ML estimates for possibly hypothetical materials (not simulated directly)

At the ML-r²SCAN+rVV10 level, Ta$_{0.63}$Te$_{0.37}$O$_{2.31}$ glass (remark: a learned potential made the glass) shows a ρ of 6.74 g/cm^3.
According to ML-r²SCAN+rVV10, Sb$_{0.42}$La$_{0.39}$Te$_{0.13}$Se$_{0.06}$ glass (remark: a learned potential made the glass) has a ρ of 6.23 g/cm^3.
According to ML-r2SCAN, Mn2Pd2Be (space group Immm) has a ρ(300 K) of 21.6 μΩ·cm.
According to ML-r²SCAN with HSE06's shift, amorphous Zr52W38Si10 oxide (remark: a learned potential made the glass; this method failed a lab check) has an estimated optical band gap (Tauc) of 4.27 eV.
According to ML-r²SCAN+rVV10, CrGeS$_{3}$ (space group #218) has an electron band mass of 1.30 mₑ.
According to ML-r2SCAN, a (110)-oriented surface of BaZnTi2O6 (space group C2/c, no. 15) (from the bulk band edges) has a VBM depth below vacuum of 6.51 eV.
At the ML-r²SCAN+rVV10 level, hafnium aluminum oxynitride glass (Al/(Hf+Al) = 0.23, N/(N+O) = 0.24) (remark: a learned potential made the glass) shows a ρ of 8.67 g/cm^3.
According to ML-r2SCAN, Sc3Th3N4 (space group C2/m) has a formation enthalpy of -1.47 eV atom⁻¹.